Estimates, from a fitted model

ML-estimated highest zone-centre phonon frequency [cm⁻¹]
Mn4Tl3GaS12 (Im-3) 420
Ag2Ni6Al5Sb3O22 820
Cs3CaH5 910
Sm6F13 330
Mg8O18Sn5 710
NdAl3Y4O12 790
MnSe1.85S0.15 300
Li2BaW2O8 930
Zn0.71Cd0.29Se (F-43m) 220
PdIn3 (Cmcm) 170
YAsF8 (P21/m) 800
WMgZn2O6 820
Ba2CuSi3 410
Sn2VScS8 410
GaSc3Li2O8 (Fd-3m) 700
Lu0.31Sm0.69VO4 890